README: all listed values are machine-learned estimates of what the stated method would give and should not be cited as calculations or measurements. Some random noise has been added.

Modelling an interstitial vanadium atom at the buried interface of YH2-covered Si(001) (remark: an idealized interface) with ML-predicted r2SCAN, one finds that the dopant segregation energy is -0.2 eV.
ML-predicted r2SCAN | As occupying one Si site at the boundary between Si(001) and a film of a-Nb2O5 (remark: an idealized interface; a learned potential made the glass) | interface segregation energy | -0.9 eV
For the Li<sub>i</sub>–Ru<sub>Sc</sub> pair in cubic Sc<sub>2</sub>O<sub>3</sub> (Ia-3), the ML-predicted HSE06 E<sub>bind</sub> for neutral pair from neutral constituents (energy cost of separating the pair) is 1.04 eV.
We consider Ge on Si's site next to Ru on Si's site in HfSiO4 (I41/amd), for which the ML-predicted HSE06 binding energy (positive if they attract) (between neutral defects) is 0.5 eV.
The entry for the vacancy–titanium complex (VCd–TiCd) in zinc-blende CdTe records the ML-predicted HSE06 pair binding energy (energy cost of separating the pair) for neutral pair from neutral constituents as 1.9 eV.
For a single As atom replacing Si sitting between the a-Ga0.7La0.3O1.5 film and the Si(001) surface (remark: an idealized interface; a learned potential made the glass), the solute segregation energy (energy with the dopant at its preferred interface site less that with it in the semiconductor) expected from ML-predicted r2SCAN is -0.67 eV.
The predicted pair binding energy (neutral defects, > 0 is attractive) for a Br(Se)-Sr(Zn) pair in ZnSe (zinc monoselenide), using ML-predicted HSE06, is 1.0 eV.
We report the ML-predicted HSE06 binding energy of the complex for neutral defects (energy released on pairing) for Si-site Au adjacent to the Pd interstitial in zinc blende Si0.5Ge0.5 (F-43m, no. 216, chemically ordered alloy) as about 1.3 eV.
